Calculated results with some random noise added

4H-SiC, extra, interstitial hydrogen atom paired with a hydrogen atom at an interstitial site by approximate HSE06 => energy gain upon H_i(-1) + H_i(+1) → H_i–H_i(0) 2 eV
wurtzite AlN, substitutional carbon on the nitrogen sublattice next to magnesium on the aluminum site by approximate HSE06 (remark: C_N–Mg_Al(+4) can rearrange into a lower defect; C_N–Mg_Al(+4) may not be converged; C_N(+4) may not be converged) => binding energy of the +4 complex 3.18 eV
theta-Al2O3 (space group C2/m), 1NN complex of Ga substituting for Al with substitutional Mg on the Al site by approximate HSE06 => charge-conserving binding energy for Ga_Al(0) + Mg_Al(-1) → Ga_Al–Mg_Al(-1) 0.34 eV
MgO (space group Fm-3m), nearest-neighbour configuration of Al occupying one Mg site and F at a site normally held by O by approximate HSE06 => binding energy at E_F = the valence band's top -0.46 eV
quartz-type GeO2, nearest-neighbor pair of interstitial H and F replacing an O atom by approximate HSE06 => binding energy (positive if they attract) (F_O(-1) + H_i(+1) → F_O–H_i(0)) 1.11 eV
diamond-cubic Ge (space group Fd-3m), nearest-neighbor pair of a N_Ge substitution and an In_Ge substitution by approximate HSE06 => binding energy at E_F = mid-gap 1.36 eV
zinc-blende GaAs, complex of the Ga vacancy and Zn on the Ga sublattice at nearest-neighbour separation by approximate HSE06 (remark: the host may rearrange around Zn_Ga–v_Ga(-1); Zn_Ga–v_Ga can rearrange into a lower defect; v_Ga can rearrange into a lower defect) => binding energy (positive if they attract) (Zn_Ga(-1) + v_Ga(0) → Zn_Ga–v_Ga(-1)) 0.13 eV
m-ZrO2, complex of F on the O site and Hf replacing a Zr atom by approximate HSE06 => stabilization energy of the pair in F_O(+1) + Hf_Zr(0) → F_O–Hf_Zr(+1) -0.13 eV
zinc-blende InP, Zn on In's site next to interstitial H by approximate HSE06 => binding energy (positive if they attract) (Fermi level at mid-gap) 0.6 eV
β-Si3N4 (space group P63/m), Hf_Si-Si_N pair by approximate HSE06 => binding energy (positive if they attract) (Hf_Si(-1) + Si_N(-1) → Hf_Si–Si_N(-2)) 0.18 eV
β-Ga2O3, zinc substituting for gallium beside indium in place of one gallium atom by approximate HSE06 => charge-neutral pair binding energy -0.19 eV
diamond (C), Be_C-P_C pair by approximate HSE06 => binding energy (positive if they attract) (Be_C(-2) + P_C(+1) → Be_C–P_C(-1)) 2.03 eV